Machine-learning estimates, not calculations

Calculations on Pt2Si(101) on a rhombohedral InSe(0001) substrate with ML-estimated r2SCAN+rVV10 (remark: this method failed a lab check: work of separation) yield a W_sep of 1 J m-2. Calculations on Pt3Sn(111)/N-terminated Ta2N(11−21) (ε-Fe2N structure) with ML-estimated r2SCAN+rVV10 (remark: this method has passed no lab check, and failed one on pairs that react) yield a W_sep of 2.3 J m-2. With ML-estimated r2SCAN+rVV10, we obtain for Fm-3m ScS(100) on P-3c1 Mg4Nb2O9(0001) (remark: this method failed a lab check: work of separation) a W_sep of 0.7 J m-2. Calculations on I4/mmm ZrH2(101) on I4/m Ti5Te4(100) with ML-estimated r2SCAN+rVV10 yield a W_sep of 0.6 J m-2. Calculations on SnWO4(010) on a ZnGeN2(010) substrate with ML-estimated r2SCAN+rVV10 yield a W_sep of 1.1 J m-2. Calculations on Rh(111)/ZnGa2O4(001) (spinel structure) with ML-estimated r2SCAN+rVV10 (remark: this method failed a lab check: a work of adhesion's change between two substrates) yield a W_sep of 1.4 J m-2. Calculations on Fm-3m Co2MnSn(100) on P-3m1 Ba5Nb4O15(0001) with ML-estimated r2SCAN+rVV10 (remark: this method failed a lab check: work of separation) yield a W_sep of 1.2 J m-2. With ML-estimated r2SCAN+rVV10, we obtain for YCrO3(001) on an AlSb(110) substrate a W_sep of 1.3 J m-2. Calculations on I4/mcm Ta2B(001) on F-43m CdS(110) with ML-estimated r2SCAN+rVV10 (remark: this method failed a lab check: work of separation) yield a W_sep of 2.4 J m-2. With ML-estimated r2SCAN+rVV10, we obtain for CuAu(110) on an Ag(100) substrate a W_sep of 2.5 J m-2. With ML-estimated r2SCAN+rVV10, we obtain for AlN(10-10) on a Li2ZrF6(10-11) substrate a W_sep of 1.1 J m-2. With ML-estimated r2SCAN+rVV10, we obtain for RuB2(100) on a RuGa2(001) substrate (remark: this method failed a lab check: work of separation) a W_sep of 3.8 J m-2. With ML-estimated r2SCAN+rVV10, we obtain for Fm-3m YB12(100) on Pnma NiGe(001) a W_sep of 2.5 J m-2. With ML-estimated r2SCAN+rVV10, we obtain for P63/mmc Er(0001) on P42/nmc ZrO2(100) (remark: this method failed a lab check: work of separation) a W_sep of 2.1 J m-2. Calculations on Cmcm YGe(001) on P63/mmc Ti2GaN(0001) with ML-estimated r2SCAN+rVV10 yield a W_sep of 2.9 J m-2. Calculations on Fm-3m Co(110) on P2/c MgWO4(010) with ML-estimated r2SCAN+rVV10 (remark: this method failed a lab check: work of separation) yield a W_sep of 0.9 J m-2. With ML-estimated r2SCAN+rVV10, we obtain for P-62m SrAs(10-10) on F-43m LiZnN(110) a W_sep of 1.2 J m-2. With ML-estimated r2SCAN+rVV10, we obtain for RuO2(100) on a CaI2(0001) substrate (remark: this method failed a lab check: work of separation) a W_sep of 0.3 J m-2. Calculations on VB2(10-11) on an Au(111) substrate with ML-estimated r2SCAN+rVV10 yield a W_sep of 2.2 J m-2. With ML-estimated r2SCAN+rVV10, we obtain for P6/mmm ZrB2(10-11) on Pa-3 PdSb2(111) a W_sep of 2.6 J m-2. With ML-estimated r2SCAN+rVV10, we obtain for Fm-3m LaMg3(100) on Pm-3m LaAlO3(110) (remark: this method failed a lab check: work of separation) a W_sep of 1.3 J m-2. With ML-estimated r2SCAN+rVV10, we obtain for Fm-3m Pt(100) on P63/mmc SrAgP(10-12) (remark: this method failed a lab check: work of separation) a W_sep of 3 J m-2. With ML-estimated r2SCAN+rVV10, we obtain for ThIr5(0001) on a CuSe2(101) substrate a W_sep of 3 J m-2. Calculations on Ni2In3(01-11) on a PaN(100) substrate with ML-estimated r2SCAN+rVV10 yield a W_sep of 1.8 J m-2.